Surrogate-model predictions

ML-r²SCAN+rVV10 gives P63/mmc V2AlC(0001) on Im-3m K(111) an interfacial work of separation of 1.18 J/m2.

ML-r²SCAN+rVV10 gives P6<sub>3</sub>/m Nb<sub>3</sub>Te<sub>4</sub>(10-10) on Pn-3m Ag<sub>2</sub>O(100) (remark: this method failed a lab check: work of separation) an interfacial work of separation of 2.25 J/m2.

ML-r²SCAN+rVV10 predicts that P4/nmm PaAs2(001) on Im-3m Li(110) has an interfacial work of separation of 1.63 J/m2.

ML-r²SCAN+rVV10 predicts that Hf(0001)/α-MoB-structured WB(112) (remark: this method has passed no lab check, and failed one on pairs that react) has an interfacial work of separation of 4.76 J/m2.

ML-r²SCAN+rVV10 predicts that P6<sub>3</sub>/mmc Ti<sub>2</sub>AlN(0001) on Im-3 IrSb<sub>3</sub>(110) (remark: this method failed a lab check: work of separation) has an interfacial work of separation of 3.39 J/m2.

ML-r²SCAN+rVV10 predicts that P6<sub>3</sub>/mmc Ti(0001) on P2/c ScTaO<sub>4</sub>(110) (remark: this method failed a lab check: work of separation) has an interfacial work of separation of 2.42 J/m2.

ML-r²SCAN+rVV10 gives F-43m InP(100) on F-43m GaAs(110) an interfacial work of separation of 1.4 J/m2.

ML-r²SCAN+rVV10 predicts that Pnnm FeP<sub>2</sub>(010) on Pca2<sub>1</sub> HfO<sub>2</sub>(110) has an interfacial work of separation of 1.44 J/m2.

ML-r²SCAN+rVV10 gives Pm-3m VTc(110) on I-42d ZnSnSb<sub>2</sub>(110) (remark: this method failed a lab check: work of separation) an interfacial work of separation of 2.44 J/m2.

ML-r²SCAN+rVV10 predicts that Fd-3m HfW2(100) on Fm-3m KBr(100) (remark: this method failed a lab check: work of separation) has an interfacial work of separation of 0.71 J/m2.

ML-r²SCAN+rVV10 predicts that Pm-3m TbMg(100) on P31c Si3N4(10-10) (remark: this method failed a lab check: work of separation) has an interfacial work of separation of 3.42 J/m2.

ML-r²SCAN+rVV10 gives I4/mmm TiAl<sub>3</sub>(101) on P6/mmm ThNi<sub>2</sub>(10-10) an interfacial work of separation of 4.58 J/m2.

ML-r²SCAN+rVV10 gives Fm-3m ZrB12(100) on Pnma Nb2C(100) an interfacial work of separation of 4.51 J/m2.

ML-r²SCAN+rVV10 gives Cu(001)/orthorhombic perovskite-structured NaTaO<sub>3</sub>(120) (remark: this method failed a lab check: a work of adhesion's change between two substrates) an interfacial work of separation of 0.61 J/m2.

ML-r²SCAN+rVV10 predicts that Cmcm ZrSi<sub>2</sub>(001) on Pnma CuSbS<sub>2</sub>(001) (remark: this method failed a lab check: work of separation) has an interfacial work of separation of 1.41 J/m2.

ML-r²SCAN+rVV10 gives P6/mmm YGa<sub>2</sub>(10-11) on Pnma IrSi(010) an interfacial work of separation of 2.84 J/m2.

ML-r²SCAN+rVV10 gives I4/mcm CuAl<sub>2</sub>(101) on I4/mmm Pt<sub>2</sub>Si(100) an interfacial work of separation of 3.1 J/m2.

ML-r²SCAN+rVV10 predicts that Fm-3m Al(111) on R-3m KNdS2(10-14) (remark: this method failed a lab check: work of separation) has an interfacial work of separation of 0.62 J/m2.

ML-r²SCAN+rVV10 predicts that Pm-3m ScRh<sub>3</sub>(111) on Fd-3m MgAl<sub>2</sub>O<sub>4</sub>(111) (remark: this method failed a lab check: work of separation) has an interfacial work of separation of 3.03 J/m2.

ML-r²SCAN+rVV10 predicts that P6<sub>3</sub>/mcm Sc<sub>5</sub>Ge<sub>3</sub>(10-10) on Cmcm TaB(010) has an interfacial work of separation of 3.95 J/m2.

ML-r²SCAN+rVV10 predicts that P-4m2 CdZnTe<sub>2</sub>(112) [zincblende (110)] on Fm-3m Mg<sub>2</sub>Si(110) has an interfacial work of separation of 1.32 J/m2.

ML-r²SCAN+rVV10 gives Fm-3m ThGe(100) on Pnma BaBr<sub>2</sub>(100) (remark: this method failed a lab check: work of separation) an interfacial work of separation of 0.55 J/m2.

ML-r²SCAN+rVV10 gives Pm-3m BaZrO<sub>3</sub>(110) on Cmcm Gd<sub>3</sub>NbO<sub>7</sub>(100) an interfacial work of separation of 1.95 J/m2.

ML-r²SCAN+rVV10 predicts that P-31m Ta<sub>2</sub>N(11-2-1) on I-4 InPS<sub>4</sub>(100) (remark: this method failed a lab check: work of separation) has an interfacial work of separation of 2.1 J/m2.

ML-r²SCAN+rVV10 gives P63/mmc Ti3Al(0001) on Im-3m Na(110) an interfacial work of separation of 1.33 J/m2.

ML-r²SCAN+rVV10 gives I-4 ZnGa<sub>2</sub>Te<sub>4</sub>(100) on C2/m Ga<sub>2</sub>O<sub>3</sub>(100) an interfacial work of separation of 0.2 J/m2.

ML-r²SCAN+rVV10 gives P6<sub>3</sub>/mmc Co(0001) on P6<sub>3</sub>mc AlN(10-10) (remark: this method failed a lab check: work of separation) an interfacial work of separation of 2.27 J/m2.

ML-r²SCAN+rVV10 gives P6<sub>3</sub>/mmc Nb<sub>2</sub>GaC(0001) on R32 Ni<sub>3</sub>S<sub>2</sub>(10-11) an interfacial work of separation of 3.53 J/m2.

ML-r²SCAN+rVV10 gives Fd-3m Ge(100) on P4/nmm SmSF(001) an interfacial work of separation of 0.94 J/m2.

ML-r²SCAN+rVV10 predicts that CuPd(110)/fluorite-structured SrF<sub>2</sub>(111) (remark: this method failed a lab check: a work of adhesion's change between two substrates) has an interfacial work of separation of 0.58 J/m2.

ML-r²SCAN+rVV10 predicts that Pm-3m SrTl(111) on I4/mmm In(110) has an interfacial work of separation of 1.39 J/m2.

ML-r²SCAN+rVV10 predicts that Pm-3m Fe<sub>4</sub>N(110) on R-3m Sb<sub>2</sub>Te<sub>3</sub>(0001) (remark: this method failed a lab check: work of separation) has an interfacial work of separation of 1.78 J/m2.